Values estimated by a neural network for possibly hypothetical materials (not calculations)

Task: estimate the ML-r2SCAN+rVV10 shifted to the HSE06 gap result for Si7H8Br6O2S (P-1).
Answer: reciprocal dispersive power 22.5